Surrogate-model predictions

Calculations on a S atom occupying a Si site paired with a H_i interstitial in 4H-SiC (space group P63mc) with ML-predicted HSE06 yield an equilibrium binding energy at the conduction band's bottom of 0.79 eV.